Estimates, from a fitted model

# ML-estimated band gap [electron volts]; ML-estimated formation enthalpy [eV/atom]; ML-estimated atomic volume Ω [Å³]; ML-estimated melting point [K]
HoZnO3: 4.05 -2.81 12.3 1895
C$_{0.85}$B$_{0.15}$: 3.03 0.10 6.3 2103
Mn$_{2.8}$Zn$_{0.2}$O$_4$ (manganese zinc oxide): 2.28 -2.03 10.7 1744
Rb$_7$LiMnSe$_5$ (rubidium lithium manganese selenide): 2.43 -1.26 35 1030
LiTaY$_{0.0075}$Pr$_{0.0001}$O$_3$: 4.58 -2.95 10.6 1837
Ba$_2$O$_{18}$S$_3$V$_4$: 2.06 -2.33 13.1 1259
Ta1.9Nb0.1NiO6: 3.59 -2.68 11.2 2086
Ag$_{0.99}$Cu$_{0.01}$BiP$_2$S$_6$: 1.66 -0.31 22 903
AgCuIO3F2: 2.40 -0.89 14.3 692
InGaSe3: 2.12 -0.73 26 1125
Ga$_2$Na$_2$S$_6$Si: 3.64 -1.11 23 1026
Ba2Ce2S5 [Pbca]: 2.35 -2.44 28 1936
BiCsMnS$_6$Sb$_2$: 1.27 -0.62 26 1027
SbSeCl: 1.96 -0.56 27 664
AsCsS$_4$Sn: 2.29 -0.68 29 808
Cu$_2$CdGeS$_{3.36}$Se$_{0.64}$: 1.88 -0.49 20 1200
K$_2$Mg$_3$S$_4$ (potassium magnesium sulfide): 4.33 -1.64 24 1448
K$_2$Cu$_{0.25}$Zn$_{0.75}$Ge$_2$Se$_6$: 1.91 -0.77 28 887
InNaSe$_8$Si$_3$: 2.51 -0.69 26 968
Al$_{0.55}$In$_{0.45}$P (aluminum indium phosphide): 2.32 -0.55 23 1608
Al$_2$Li$_2$O$_6$Si [Fdd2]: 7.83 -3.12 10.4 1573
CsGd$_2$CuO$_4$ (cesium gadolinium copper oxide) [Cmcm]: 3.24 -2.79 17.2 1774
Rb$_{0.1}$Li$_{1.9}$CdSiS$_4$: 3.63 -1.16 21 1217
Be$_2$Si$_{0.94}$Sn$_{0.06}$O$_4$: 7.54 -3.10 8.9 1989
CsSnAlSe4: 2.37 -0.97 33 1071
Cd$_{0.9}$Mg$_{0.1}$Se (cadmium magnesium selenide): 1.97 -0.79 28 1399
Fe$_8$Al$_2$IrO$_{14}$ (iron aluminum iridium oxide): 1.10 -1.88 10.4 1687
C$_2$MnN$_2$O$_2$: 4.59 -0.76 13.0 848
CaO$_3$SSc$_2$: 4.04 -3.44 13.9 2139
CuBiSBr: 1.12 -0.46 25 787
O$_4$SeSn: 4.38 -1.37 14.5 985
YbZn$_{0.76}$Mg$_{1.24}$Sb$_2$ (ytterbium zinc magnesium antimonide): 0.57 -0.71 27 1268